Estimates for ideal, clean interfaces

P6222 NbGe2(10-10) on Pm-3m RuAl(110) | ML-predicted r2SCAN+rVV10 | ideal work of separation (W_sep): 3.4 J m⁻²
Ag(110) on top of Rb2S3(110) | ML-predicted r2SCAN+rVV10 (remark: this method failed a lab check: work of separation) | ideal work of separation (W_sep): 0.5 J m⁻²
FePt(100) on top of Zr5Al3C(10-11) | ML-predicted r2SCAN+rVV10 | ideal work of separation (W_sep): 4.1 J m⁻²
RbDyO2(0001) on top of hexagonal MoTe2(0001) | ML-predicted r2SCAN+rVV10 | ideal work of separation (W_sep): 0.3 J m⁻²
TaGe2(0001) on top of YH2(111) | ML-predicted r2SCAN+rVV10 | ideal work of separation (W_sep): 2.4 J m⁻²
Ti6O(0001) on top of Li2ZrF6(10-10) | ML-predicted r2SCAN+rVV10 (remark: this method failed a lab check: work of separation) | ideal work of separation (W_sep): 0.7 J m⁻²
Cu(100) on top of GaF3(01-12) | ML-predicted r2SCAN+rVV10 (remark: this method failed a lab check: work of separation) | ideal work of separation (W_sep): 0.6 J m⁻²
Fd-3m ScNi2(111) on F-43m InP(110) | ML-predicted r2SCAN+rVV10 (remark: this method failed a lab check: work of separation) | ideal work of separation (W_sep): 2.5 J m⁻²
Pm-3m FeNi3(111) on C2/m BiSe2(100) | ML-predicted r2SCAN+rVV10 (remark: this method failed a lab check: work of separation) | ideal work of separation (W_sep): 2.4 J m⁻²
BaNb4O6(100) on top of PaIr3(100) | ML-predicted r2SCAN+rVV10 | ideal work of separation (W_sep): 4.4 J m⁻²
Cs2ZrCl6(100) on top of rhombohedral LaAlO3(01-12) | ML-predicted r2SCAN+rVV10 | ideal work of separation (W_sep): 0.6 J m⁻²
ZrS(001) on top of PtSi(011) | ML-predicted r2SCAN+rVV10 | ideal work of separation (W_sep): 1.1 J m⁻²
NdGa2(10-11) on top of body-centered cubic W(110) | ML-predicted r2SCAN+rVV10 | ideal work of separation (W_sep): 3.5 J m⁻²
MnTe(0001) on top of SrS(100) | ML-predicted r2SCAN+rVV10 | ideal work of separation (W_sep): 0.3 J m⁻²
interface between Ce(111) and BaO(110) | ML-predicted r2SCAN+rVV10 (remark: this method failed a lab check: a work of adhesion's change between two substrates) | separation work: 1.7 J m⁻²
Cu(111) on top of RuB2(100) | ML-predicted r2SCAN+rVV10 | ideal work of separation (W_sep): 3.3 J m⁻²
Ta2Se3(10-1) on top of TlAlF4(001) | ML-predicted r2SCAN+rVV10 (remark: this method failed a lab check: work of separation) | ideal work of separation (W_sep): 0.2 J m⁻²
VNi3(101) on top of Ni(111) | ML-predicted r2SCAN+rVV10 | ideal work of separation (W_sep): 5 J m⁻²
Fm-3m VN(100) on Pnma SrCaSi(001) | ML-predicted r2SCAN+rVV10 (remark: this method failed a lab check: work of separation) | ideal work of separation (W_sep): 1.1 J m⁻²
P42/mnm Ti2N(110) on Fm-3m PbS(100) | ML-predicted r2SCAN+rVV10 (remark: this method failed a lab check: work of separation) | ideal work of separation (W_sep): 3.5 J m⁻²
TiGe2(111) on top of RuO2(110) | ML-predicted r2SCAN+rVV10 | ideal work of separation (W_sep): 2.1 J m⁻²
Tl2PtCl6(110) on top of MgBr2(0001) | ML-predicted r2SCAN+rVV10 | ideal work of separation (W_sep): 0.2 J m⁻²
Pt3Ge(101) on top of TiAl(001) | ML-predicted r2SCAN+rVV10 | ideal work of separation (W_sep): 5.2 J m⁻²
RbHoS2(0001) on top of Ag2BaSnS4(010) | ML-predicted r2SCAN+rVV10 | ideal work of separation (W_sep): 0.3 J m⁻²
Ir(111) on top of LuPd(100) | ML-predicted r2SCAN+rVV10 | ideal work of separation (W_sep): 5 J m⁻²
interface between Ce(001) and Nb2O5(110) | ML-predicted r2SCAN+rVV10 (remark: this method failed a lab check: a work of adhesion's change between two substrates) | separation work: 3.1 J m⁻²
Ti2AlC(0001) on top of InSb(110) | ML-predicted r2SCAN+rVV10 (remark: this method failed a lab check: work of separation) | ideal work of separation (W_sep): 2.5 J m⁻²
Zr3Te(110) on top of TlSbTe2(01-12) | ML-predicted r2SCAN+rVV10 (remark: this method failed a lab check: work of separation) | ideal work of separation (W_sep): 2.8 J m⁻²
FeSe2(010) on top of LaLuO3(001) | ML-predicted r2SCAN+rVV10 | ideal work of separation (W_sep): 0.8 J m⁻²
Pd2Ge(10-10) on top of TmAu(110) | ML-predicted r2SCAN+rVV10 | ideal work of separation (W_sep): 3 J m⁻²
Pt(001) on CoSi2(111) (fluorite structure) | ML-predicted r2SCAN+rVV10 (remark: this method has passed no lab check, and failed one on pairs that react) | separation work: 4.6 J m⁻²
HfSi2(001) on top of orthorhombic BiVO4(010) | ML-predicted r2SCAN+rVV10 (remark: this method failed a lab check: work of separation) | ideal work of separation (W_sep): 1.4 J m⁻²